Estimates for ideal, clean interfaces

ML-r²SCAN+rVV10 run on cubic ZnSe(110)/tetragonal InGaP₂(112) [zincblende (110)] interface finished: work of separation = 1.4 J/m²